Calculated results with some random noise added

Within approximate HSE06, a H_i interstitial beside the O vacancy in polar orthorhombic HfO2 is found to have an energy gain upon v_O(0) + H_i(-1) → v_O–H_i(-1) of 0.89 eV.